# Values estimated by a neural network for known or invented materials (not calculations)

Calculations on a neutral P vacancy in NaTlGaP2F [Pmmm] (P-rich) with ML-r2SCAN meta-GGA yield a formation energy of 1.65 eV.
With ML-r2SCAN meta-GGA, we obtain for a neutral Tl vacancy in trigonal Tl2NbF6 [P-31m, No. 162] (in the thallium-rich limit) a formation energy of 0.86 eV.
With ML-r2SCAN meta-GGA, we obtain for a neutral N vacancy in hexagonal KZr3N4 [P63/mmc, No. 194] (in the nitrogen-rich limit) a formation energy of 3.63 eV.
With ML-r2SCAN meta-GGA, we obtain for a neutral Mg vacancy in monoclinic Mg3(AsO4)2 [P21/c, No. 14] (in the magnesium-rich limit) a formation energy of 10.32 eV.